# Neural-network predictions for materials that may not exist

When an indium vacancy in MgIn2C2 (magnesium indium carbide) (space group P-3m1, trigonal) (in the growth that favours it most) is calculated with ML-r2SCAN with HSE06 band edges (remark: further charges may be stable), the midgap formation energy is 2.63 eV.

We ran ML-r2SCAN with HSE06 band edges on the oxygen self-interstitial in Ge3CO8 (space group P3221, trigonal) (in the growth that favours it most) (remark: further charges may be stable) and found that its midgap formation energy is 2.78 eV.

When a nitrogen vacancy in Ba3Al2N4 (barium aluminum nitride) (space group C2/c, monoclinic) (in the growth that favours it most) is calculated with ML-r2SCAN with HSE06 band edges (remark: further charges may be stable), the midgap formation energy is 0.87 eV.

When the lithium self-interstitial in LiSeAs (space group P-6m2, hexagonal) (in the growth that favours it most) is calculated with ML-r2SCAN+rVV10 with HSE06 band edges (remark: further charges may be stable), the midgap formation energy is 0.64 eV.